formula & theory & rigid work of separation [J/m2] \\
\hline
monolayer ZrS3 on NiSi2(110) & ML-r2SCAN+rVV10 & 0.43 \\
NiSi$_{2}$ (110)/single-layer BiOBr & ML-r2SCAN+rVV10 & 0.29 \\
Td-MoTe$_{2}$/single-layer WSi$_{2}$N$_{4}$ & ML-r2SCAN+rVV10 & 0.27 \\
monolayer BiOI on Cd(10-10) & ML-r2SCAN+rVV10 & 0.30 \\